Rh$_3$Bi$_{12}$Cl$_2$ in Fddd, No. 70 | ML-r2SCAN+rVV10 | electronic density of states N(E$_F$) with SO coupling 0.266 per eV per atom
Hf$_2$Ir$_3$Ga in P6$_3$/mmc, No. 194 | ML-r2SCAN | electronic density of states N(E$_F$) with SO coupling 0.68 per eV per atom